Estimates, from a fitted model

For each compound: ML-estimated formation enthalpy [eV/atom]; ML-estimated Debye temperature θ_D [K]; ML-estimated average atomic volume [Å³ per atom]; ML-estimated bulk modulus [GPa]
HfBr4: -1.58 118 32.7 11.7
H6TeC2Br2: -0.14 161 15.46 9.7
SmCr3.8Mg8.2: 0.02 352 20.3 56
NiTi2Co: -0.40 362 13.54 153
BrOF3: -0.77 181 15.70 10.7
Dy5Ta3: 0.03 184 25.6 69
AlAu: -0.41 252 16.86 124
Ta2Tl10Sb2O15: -1.49 173 18.46 37.7
Ca2NiMoO6: -2.51 508 11.38 148
BPt2: -0.21 255 12.77 251
ScS0.0834Se0.9596: -1.90 343 20.0 93
NaLi3Mo2O8: -2.24 413 12.98 50.1
Cs2NiBr4 [P4/mmm]: -1.47 114 38.5 11.5
Sr2Hg3GeF11: -2.70 227 15.12 59
CsAuBr4 [P21/c]: -0.88 98.6 35.5 10.7
PRh3: -0.55 336 13.32 238
Ru0.85P0.15Te1.97: -0.36 254 23.7 85
BaGaSeI3: -1.38 136 38.4 19.3
ZnCdO2: -1.52 340 12.93 132
sodium tetrafluoridobromate(III): -1.63 220 15.23 20.2
AlCr3: -0.15 585 12.56 145
CdHBrO: -1.17 217 16.22 40.1
KBrCl2: -1.19 148 30.3 10.9
phosphorus(III) fluoride [P63]: -2.43 161 17.79 5.0
HoTi2: -0.04 253 21.6 72
AsSb2: -0.03 223 27.1 43.2
K2H5B: -0.35 307 14.45 14.3
PbTc: 0.27 206 20.1 111
SnNi2: -0.23 309 13.53 156
ErGaO3: -3.14 486 11.82 186
CaMgZrF8: -4.02 434 13.64 63
Ge3Pd5: -0.54 260 14.98 154